Surrogate-model predictions

When N on O's site next to a vacancy of Hf in monoclinic HfO2 (P21/c) is calculated with ML-predicted HSE06 hybrid DFT (remark: shallow levels aren't counted), the charge-state transition level (3+/4+) referenced to the VBM is 0.27 eV.
When a Sn substitutional adjacent to a Cu substitutional in Si is calculated with estimated HSE06 hybrid DFT (remark: shallow levels aren't counted), the charge-state transition level (0/+) referenced to the VBM is 0.07 eV.
When F on O's site next to interstitial Ni in β-Ga2O3 (C2/m) is calculated with estimated HSE06 hybrid DFT (remark: shallow levels aren't counted), the charge-state transition level (2+/3+) referenced to the VBM is 2.03 eV.
When Ge at the Si position adjacent to Al at the Si position in 3C-SiC is calculated with ML-predicted HSE06 hybrid DFT (remark: shallow levels aren't counted), the acceptor ionization energy (-/0) is 0.26 eV.
We ran surrogate HSE06 hybrid DFT on interstitial O adjacent to antisite Si on the O sublattice in quartz (SiO2) (P3221) (remark: shallow levels aren't counted) and found that its charge-state transition level (0/+) referenced to the VBM is 3.24 eV.
When Lu on Al's site next to interstitial Na in α-Al2O3 (R-3c) is calculated with surrogate HSE06 hybrid DFT (remark: shallow levels aren't counted), the charge-state transition level (+/2+) referenced to the VBM is 0.16 eV.